ML-DFT-r2SCAN gives the (201̄) Sc₃Te₄Sb₂ surface [C2, no. 5] a work function φ of 4.69 eV.